Approximate values from a learned model

ordered Rb0.5K0.5TaWO6 (C222_1, No. 20), neutral V(O) defect, in the oxygen-rich limit / ML-hybrid DFT (HSE06) / defect formation energy 4.8 eV
CaGa2P2 (R-3m), neutral Ga vacancy, Ga-rich / ML-r²SCAN+rVV10 / defect formation energy 2.0 eV